Machine-learning estimates for possibly hypothetical materials.

Crystal	Symmetry	System	Functional	Remark	Result
N5 Si3 Y1	#36	-	ML-r²SCAN	-	static ε_r 14.6
amorphous Zn21.5Hf19O59.5	-	-	ML-r2SCAN+rVV10	a learned potential made the glass	modulus of elasticity in tension 117 GPa
iron platinum (FePt)	#221	platinum–iron anti-site defect pair, charge: 0	ML-r²SCAN	-	site-exchange energy for two neighboring atoms 0.84 eV
N1 Sn2	#141	(101) surface	ML-r2SCAN+rVV10	-	electron work function 4.18 eV